Compound	Theory	Remark	Density [g/cm³]
amorphous Y62Fe27Si11 oxynitride with 47% N	ML-r2SCAN+rVV10	a learned potential made the glass	5.0